Estimated by a model fitted to DFT

{"compound": "monoclinic HfO2", "system": "Mg on Hf's site next to interstitial Be", "method": "surrogate HSE06", "reaction energy gain for Mg_Hf(0) + Be_i(+2) → Mg_Hf–Be_i(+2) [eV]": 0.6}